InAlAs₂(001)/MoIr interface; ML-DFT-r2SCAN; interfacial energy per unit area (γ_int): 1.23 J/m^2
MoRu₃ (space group Pmmn); ML-DFT-r2SCAN (remark: without LO-TO splitting); highest optical phonon frequency at Γ: 240 cm^-1
Ca₄In₂C (space group I4₁/amd); ML-DFT-r2SCAN; bulk modulus B_0: 41.4 GPa
a-ZrO₂–PtSi interface; ML-DFT-r2SCAN (remark: a learned potential made the glass); W_sep (unrelaxed): 1.91 J/m^2